Surrogate-model predictions

Q: What does ML-estimated r2SCAN+rVV10 give for P6/mmm LaGa2(0001) on Fm-3m HfO2(111) (remark: this method failed a lab check: work of separation)?
A: The ideal work of separation is 1.4 J/m2.